## crystalline Mo3Ti on amorphous ZrO2 with 2 O/nm² between them
ML-DFT (r2SCAN) results
remark: a learned potential made the glass; this method failed a lab check
effective gate work function φm,eff: 3.9 eV

## Cd electrode on amorphous ZrO₂
ML-DFT (r2SCAN) results
remark: a learned potential made the glass; this method failed a lab check
effective gate work function φm,eff: 3.9 eV

## Ni3Zr on amorphous SiO2
ML-DFT (r2SCAN) results
remark: a learned potential made the glass; this method failed a lab check
effective gate work function φm,eff: 4.0 eV

## crystalline NbPt on amorphous Al2O3
ML-DFT (r2SCAN) results
remark: a learned potential made the glass; this method failed a lab check
effective gate work function φm,eff: 4.5 eV

## crystalline Ti₃HfN₄ electrode on amorphous HfO₂, with 2 O/nm² at the interface
ML-DFT (r2SCAN) results
remark: a learned potential made the glass; this method failed a lab check
effective gate work function φm,eff: 4.2 eV

## crystalline CuTc on amorphous HfO2
ML-DFT (r2SCAN) results
remark: a learned potential made the glass; this method failed a lab check
effective gate work function φm,eff: 4.3 eV

## crystalline NiW electrode on amorphous ZrO₂
ML-DFT (r2SCAN) results
remark: a learned potential made the glass; this method failed a lab check
effective gate work function φm,eff: 4.1 eV

## crystalline Ti3W on amorphous Al2O3 with 4.5 O/nm² between them
ML-DFT (r2SCAN) results
remark: a learned potential made the glass; this method failed a lab check
effective gate work function φm,eff: 3.8 eV